* Mg1 O4 Sc2 (space group Fd-3m, #227): ML-r2SCAN clamped-ion permittivity ε∞ computed with the r2SCAN functional 3.72
* Mn(BH4)2 (space group P-4n2): ML-r2SCAN clamped-ion permittivity ε∞ computed with the r2SCAN functional 3.02